Surrogate-model predictions

ML-r2SCAN+rVV10 run on cubic CdS(110)/SrCl2(110) junction finished: work of separation = 0.4 J/m²